Within ML-r2SCAN, quasi-harmonic to first order, LiFe21O32 (C2) is found to have an αV/3 at room temperature (r2SCAN) of 7 ×10⁻⁶ K⁻¹.
beryllium carbonate (P-1) was studied in ML-r2SCAN, where its estimated band gap Eg equals 6.1 eV.